Estimates, from a fitted model

# ML-estimated Debye temperature [kelvin]
CGaN₃ | 410
Sr₂TiFeBO₃ | 423
La₀.₇₅Te₀.₂₅ | 182
Pb₀.₉₇Sn₀.₀₃ | 104
TlPt₂O₃ | 230
SrRhB3 (I4mm) | 517
Mo₀.₇₆Re₀.₂₄ | 411
TbSrFeO₄ | 444
MgZr₃Si₂ | 421
Ag0.03VS1.9O0.1 | 318
SrRu₅P₃ (#63) | 373
PtW₃O₁₁ | 324
Rh₀.₄₈Ru₀.₅₂ | 487
LuAl₂Ni₂ | 314
NbCr2As2 (I4/mmm) | 352
Ca2ZnPSb | 306
Hf₄Pd₂O | 184
Ce₄Ru₄Bi₀.₉₆Sb₀.₀₄ | 186
BaP2Pd2 | 263
Ca₂Cu₀.₉₉Zn₀.₀₁O₃ | 523
Cs₄Zr₂Al₂O₉ | 313
Al2V3B | 648
ZrAl₂.₁Ga₀.₉ | 518
Ni2Co7B3 | 486
Hf₀.₅₃Ta₀.₄₇ | 152
SiPd₂Pt | 296
MnIn₃ | 212
BaB3Ir | 402
Mo₆Ni₆O (#227) | 458
HfNi₀.₀₂Pt₀.₉₈Si | 353
Ho2Zn2O5 | 394
Nb₄CoGe | 406